Machine-learning estimates, not calculations

- hexagonal hafnium (10-11) on top of tetragonal Ti5Te4 (110): ML-r²SCAN+rVV10 work of separation 2.27 J m-2
- orthorhombic Hf3AlN (010) on top of β′-NbRu (111): ML-r²SCAN+rVV10 work of separation 4.56 J m-2
- Pm-3m ScRh3(100) on Pm-3m TbZn(100): ML-r²SCAN+rVV10 work of separation 4.57 J m-2
- P63/mmc SrAgP(10-10) on P42/mnm MnO2(100): ML-r²SCAN+rVV10 work of separation 1.33 J m-2
- Pm-3m SmRh(110) on Pnma Ni2Si(101): ML-r²SCAN+rVV10 work of separation 3.21 J m-2
- rhombohedral SrSn2As2 (0001) on top of bcc tantalum (100): ML-r²SCAN+rVV10 work of separation 2.08 J m-2
- pyrochlore bismuth ruthenate (100) on top of silica (110) (I-42d): ML-r²SCAN+rVV10 (remark: this method failed a lab check: work of separation) work of separation 2.47 J m-2
- Fm-3m Pd(111) on Cmcm ZrSi2(021): ML-r²SCAN+rVV10 work of separation 4.29 J m-2